RuSi(110)/CoAl(110) interface / ML-r2SCAN+rVV10 (remark: this method failed a lab check) / ideal work of separation (W$_{sep}$) 3.85 J/m^2
Sr-terminated SrSnO$_3$(010)/Cd(0001) interface / ML-r2SCAN+rVV10 (remark: this method failed a lab check) / ideal work of separation (W$_{sep}$) 0.64 J/m^2
OsB$_2$(110)/Fe(110) interface / ML-r2SCAN+rVV10 (remark: this method failed a lab check) / ideal work of separation (W$_{sep}$) 4.65 J/m^2
In(101) on InTaO4(−111) (wolframite structure) / ML-r2SCAN+rVV10 (remark: this method failed a lab check) / ideal work of separation (W$_{sep}$) 0.72 J/m^2
ZnWO$_4$(010)/TiAl(101) interface / ML-r2SCAN+rVV10 (remark: this method failed a lab check) / ideal work of separation (W$_{sep}$) 1.75 J/m^2
CaTiO$_3$(100)/Cu(111) interface / ML-r2SCAN+rVV10 (remark: this method failed a lab check) / ideal work of separation (W$_{sep}$) 0.92 J/m^2
B$_2$O$_3$(01−11)/RuAl(110) interface / ML-r2SCAN+rVV10 (remark: this method failed a lab check) / ideal work of separation (W$_{sep}$) 0.45 J/m^2
quartz-type SiO$_2$(0001)/Sr(001) interface / ML-r2SCAN+rVV10 (remark: this method failed a lab check) / ideal work of separation (W$_{sep}$) 0.23 J/m^2
Pd$_2$Si(10−11)/Al(001) interface / ML-r2SCAN+rVV10 (remark: this method failed a lab check) / ideal work of separation (W$_{sep}$) 2.57 J/m^2
Ni(111) on NbSi2(0001) (C40 structure) / ML-r2SCAN+rVV10 (remark: this method failed a lab check) / ideal work of separation (W$_{sep}$) 4.77 J/m^2
MgWO$_4$(−111)/Ag(001) interface / ML-r2SCAN+rVV10 (remark: this method failed a lab check) / ideal work of separation (W$_{sep}$) 0.59 J/m^2
Bi(0001) on Y2Si2O7(111) (thortveitite structure) / ML-r2SCAN+rVV10 (remark: this method failed a lab check) / ideal work of separation (W$_{sep}$) 0.33 J/m^2
Sb(0001) on GaPO4(01−12) (berlinite structure) / ML-r2SCAN+rVV10 (remark: this method failed a lab check) / ideal work of separation (W$_{sep}$) 0.29 J/m^2
Cu(111) on TiSi2(111) (C49 structure) / ML-r2SCAN+rVV10 (remark: this method failed a lab check) / ideal work of separation (W$_{sep}$) 2.76 J/m^2
Y$_2$Si$_2$O$_7$(111)/Fe(110) interface / ML-r2SCAN+rVV10 (remark: this method failed a lab check) / ideal work of separation (W$_{sep}$) 1.31 J/m^2
Sb$_2$O$_3$(100)/Os(0001) interface / ML-r2SCAN+rVV10 (remark: this method failed a lab check) / ideal work of separation (W$_{sep}$) 0.92 J/m^2
Sn(100) on Mg2SiO4(100) (olivine structure) / ML-r2SCAN+rVV10 (remark: this method failed a lab check) / ideal work of separation (W$_{sep}$) 0.58 J/m^2
Ni(001) on Co-ended CoSi(111) (FeSi structure) / ML-r2SCAN+rVV10 (remark: this method failed a lab check) / ideal work of separation (W$_{sep}$) 4.22 J/m^2
La$_2$SiO$_5$(−101)/Ru(0001) interface / ML-r2SCAN+rVV10 (remark: this method failed a lab check) / ideal work of separation (W$_{sep}$) 1.25 J/m^2
KCl(110)/CuZn(110) interface / ML-r2SCAN+rVV10 (remark: this method failed a lab check) / ideal work of separation (W$_{sep}$) 0.35 J/m^2
MgCO$_3$(10−14)/CuAu(101) interface / ML-r2SCAN+rVV10 (remark: this method failed a lab check) / ideal work of separation (W$_{sep}$) 0.48 J/m^2
Zr-terminated CaZrO$_3$(010)/Pb(001) interface / ML-r2SCAN+rVV10 (remark: this method failed a lab check) / ideal work of separation (W$_{sep}$) 0.53 J/m^2
AgMg(110) on Nb-ended Nb2AlC(0001) (211 MAX structure) / ML-r2SCAN+rVV10 (remark: this method failed a lab check) / ideal work of separation (W$_{sep}$) 3.17 J/m^2
anatase-type TiO$_2$(101)/CoAl(110) interface / ML-r2SCAN+rVV10 (remark: this method failed a lab check) / ideal work of separation (W$_{sep}$) 1.09 J/m^2
LaAlO$_3$(10−10)/Zn(0001) interface / ML-r2SCAN+rVV10 (remark: this method failed a lab check) / ideal work of separation (W$_{sep}$) 0.71 J/m^2
Ta-terminated ε-TaN-type TaN(0001)/Pt(001) interface / ML-r2SCAN+rVV10 (remark: this method failed a lab check) / ideal work of separation (W$_{sep}$) 6.50 J/m^2
Si-terminated CoSi(111)/Au(001) interface / ML-r2SCAN+rVV10 (remark: this method failed a lab check) / ideal work of separation (W$_{sep}$) 2.67 J/m^2
Si-terminated Mo$_5$Si$_3$(110)/K(110) interface / ML-r2SCAN+rVV10 (remark: this method failed a lab check) / ideal work of separation (W$_{sep}$) 1.10 J/m^2
rutile-type GeO$_2$(110)/Tl(0001) interface / ML-r2SCAN+rVV10 (remark: this method failed a lab check) / ideal work of separation (W$_{sep}$) 0.93 J/m^2
Ta(110) on RuB2(110) (ruthenium diboride structure) / ML-r2SCAN+rVV10 (remark: this method failed a lab check) / ideal work of separation (W$_{sep}$) 5.18 J/m^2
CuAu(101) on Al2O3(01−12) (corundum structure) / ML-r2SCAN+rVV10 (remark: this method failed a lab check) / ideal work of separation (W$_{sep}$) 1.00 J/m^2
Ti-terminated Ti$_2$AlC(0001)/Cu(111) interface / ML-r2SCAN+rVV10 (remark: this method failed a lab check) / ideal work of separation (W$_{sep}$) 4.30 J/m^2